Output of a DFT surrogate for possibly hypothetical materials (not calculations):

compound; method; Schottky barrier Φ_n [eV]
Ta(110)/LiNbO3(11−20) (lithium niobate type) stack; ML-r2SCAN+rVV10 with HSE06 band edges; 0.77
In(101) on BeAl2O4(100) (olivine structure); ML-r2SCAN+rVV10 with HSE06 band edges; 4.50
Pb(111)/LaAlO3(11−20) (rhombohedral perovskite type) stack; ML-r2SCAN+rVV10 with HSE06 band edges; 1.41
Ni(111) on MoO3(100) (molybdite structure); ML-r2SCAN+rVV10 with HSE06 band edges; 0.36
Au(111)/LaGaO3(100) (orthorhombic perovskite type) stack; ML-r2SCAN+rVV10 with HSE06 band edges; 2.56
Rh(001) on LaInO3(001) (orthorhombic perovskite structure); ML-r2SCAN+rVV10 with HSE06 band edges; 1.77
Pt(001)/CaTiO3(001) (orthorhombic perovskite type) stack; ML-r2SCAN+rVV10 with HSE06 band edges; 0.82
Pt(001)/YF3(001) (β-YF3 type) stack; ML-r2SCAN+rVV10 with HSE06 band edges; 5.38
Ca(001)/WO3(010) (monoclinic tungsten trioxide type) stack; ML-r2SCAN+rVV10 with HSE06 band edges; -0.05
Ca(111) on PbO(001) (litharge structure); ML-r2SCAN+rVV10 with HSE06 band edges; 0.17
Pt(111) on MgO(001) (rock salt structure); ML-r2SCAN+rVV10 with HSE06 band edges; 4.45
RuAl(110)/HfSiO4(100) (zircon type) stack; ML-r2SCAN+rVV10 with HSE06 band edges; 2.71
Co(0001)/SnO2(100) (rutile type) stack; ML-r2SCAN+rVV10 with HSE06 band edges; -0.24
Ta(110) on BeAl2O4(100) (olivine structure); ML-r2SCAN+rVV10 with HSE06 band edges; 4.34
Cu3Au(111) on Si3N4(10−10) (β-silicon nitride structure); ML-r2SCAN+rVV10 with HSE06 band edges; 3.79
CuAu(101)/Ga2O3(010) (β-gallia structure) stack; ML-r2SCAN+rVV10 with HSE06 band edges; 1.52
Bi(0001)/YAlO3(100) (orthorhombic perovskite type) stack; ML-r2SCAN+rVV10 with HSE06 band edges; 3.62
Cu(111) on BaSO4(100) (baryte structure); ML-r2SCAN+rVV10 with HSE06 band edges; 3.33
Ir(111)/Hf-terminated SrHfO3(010) (orthorhombic perovskite type) stack; ML-r2SCAN+rVV10 with HSE06 band edges; 3.07
Ga(010)/SrO(110) (rock salt type) stack; ML-r2SCAN+rVV10 with HSE06 band edges; 1.26
Nb(110)/Ta2O5(111) (B-type pentoxide type) stack; ML-r2SCAN+rVV10 with HSE06 band edges; 0.66
Sb(0001)/TiO2(001) (anatase structure) stack; ML-r2SCAN+rVV10 with HSE06 band edges; 0.25
CuZn(110)/LiF(001) (rock salt type) stack; ML-r2SCAN+rVV10 with HSE06 band edges; 6.29
Al(001) on BaWO4(101) (scheelite structure); ML-r2SCAN+rVV10 with HSE06 band edges; 1.89
Ga(010)/HfO2(210) (polar orthorhombic hafnia structure) stack; ML-r2SCAN+rVV10 with HSE06 band edges; 2.37
Sb(0001)/LiF(110) (rock salt type) stack; ML-r2SCAN+rVV10 with HSE06 band edges; 6.35
CuZn(110) on PbWO4(101) (scheelite structure); ML-r2SCAN+rVV10 with HSE06 band edges; 1.96
Cu(001) on SiO2(110) (rutile structure); ML-r2SCAN+rVV10 with HSE06 band edges; 3.46
TiAl(101)/LiGaO2(010) (β-NaFeO2 type) stack; ML-r2SCAN+rVV10 with HSE06 band edges; 0.81
Cu3Au(111) on HfGeO4(001) (scheelite structure); ML-r2SCAN+rVV10 with HSE06 band edges; 1.84
CuZn(110) on AlN(11−20) (wurtzite structure); ML-r2SCAN+rVV10 with HSE06 band edges; 3.02
Re(0001)/CaO(110) (rock salt type) stack; ML-r2SCAN+rVV10 with HSE06 band edges; 1.86